| formula | space group | case | functional | WF [eV] |
|---|---|---|---|---|
| ZnPd₂Ca₂ | Immm | (101) surface plane | ML-r²SCAN | 2.9 |